Machine-learning estimates, not calculations

| Compound | Functional | Remark | Work of separation [J/m²] |
|---|---|---|---|
| Tc(0001)/RuS2(100) | ML-r2SCAN+rVV10 | this method failed a lab check: work of separation | 2.76 |
| Cu3Al(001)/ScS(100) | ML-r2SCAN+rVV10 | - | 1.52 |
| ScB2(0001)/RuB2(110) | ML-r2SCAN+rVV10 | - | 4.72 |
| YH2(110)/Os(10-10) | ML-r2SCAN+rVV10 | - | 2.68 |
| Fm-3m Ni(111) on P42/nmc Nb4O5(201) | ML-r2SCAN+rVV10 | - | 2.77 |
| R-3 YI3(0001) on Fm-3m PbSe(111) | ML-r2SCAN+rVV10 | - | 0.19 |
| ThGe(100)/YbHg(111) | ML-r2SCAN+rVV10 | - | 1.77 |
| ScPt(110)/Cu15Si4(100) | ML-r2SCAN+rVV10 | - | 2.92 |
| CoB(001)/Na(111) | ML-r2SCAN+rVV10 | - | 1.76 |
| Fm-3m Pt(100) on I4/m XeIF7(001) | ML-r2SCAN+rVV10 | this method failed a lab check: work of separation | 0.3 |
| Pt2B(0001)/CaCd2As2(10-11) | ML-r2SCAN+rVV10 | this method failed a lab check: work of separation | 1.84 |
| P-3m1 Ta2C(0001) on C2/m NbAs2(001) | ML-r2SCAN+rVV10 | - | 4.26 |
| Ti2InN(0001)/ZnAl2Se4(100) | ML-r2SCAN+rVV10 | this method failed a lab check: work of separation | 2.13 |
| P6/mmm NdGa2(10-12) on I4/mcm Zr2Si(211) | ML-r2SCAN+rVV10 | - | 2.69 |
| ScB12(111)/Na3As(10-10) | ML-r2SCAN+rVV10 | this method failed a lab check: work of separation | 1.25 |
| K(110) coating on Mo2N(100) | ML-r2SCAN+rVV10 | this method has passed no lab check, and failed one on pairs that react | 0.92 |
| P63/mmc Nb2GaC(10-10) on F-43m ZnS(110) | ML-r2SCAN+rVV10 | this method failed a lab check: work of separation | 0.77 |
| P63/mmc Mg(10-11) on P-3m1 HfTe2(0001) | ML-r2SCAN+rVV10 | - | 0.61 |
| P63/mcm Hf5Ge3(10-11) on P4/mmm NbRu(111) | ML-r2SCAN+rVV10 | - | 4.28 |
| RuAl(111)/hexagonal CdSe(10-10) | ML-r2SCAN+rVV10 | this method failed a lab check: work of separation | 2.4 |
| Cu3Sn(001)/CdSiAs2(110) | ML-r2SCAN+rVV10 | this method failed a lab check: work of separation | 1.15 |
| wurtzite CuI(0001)B/InGaN2(010) [wurtzite (10-10)] | ML-r2SCAN+rVV10 | - | 0.37 |
| TiIr3(110)/CuGaSe2(110) | ML-r2SCAN+rVV10 | this method failed a lab check: work of separation | 2.71 |
| Fm-3m Pt(110) on Im-3m Nb(110) | ML-r2SCAN+rVV10 | - | 5.52 |
| P-62m Pt2Ge(11-21) on P63/mmc Ti2AlN(0001) | ML-r2SCAN+rVV10 | - | 5.05 |
| Ca(001) on ZnO(11−20) (wurtzite structure) | ML-r2SCAN+rVV10 | this method failed a lab check: a work of adhesion's change between two substrates | 1.81 |
| Na3As(0001)/SrGa2Te4(110) | ML-r2SCAN+rVV10 | - | 0.63 |
| Cs(100)/NiSb(10-11) | ML-r2SCAN+rVV10 | - | 1.04 |
| PtS(001)/hexagonal CdS(11-20) | ML-r2SCAN+rVV10 | - | 0.9 |
| Fm-3m GeTe(111) on R-3m Bi2Te3(0001) | ML-r2SCAN+rVV10 | - | 0.42 |
| La2BiO2(103)/PtSn2(111) | ML-r2SCAN+rVV10 | - | 0.91 |
| PdCoO2(01-12)/InGaO3(11-20) | ML-r2SCAN+rVV10 | this method failed a lab check: work of separation | 1.29 |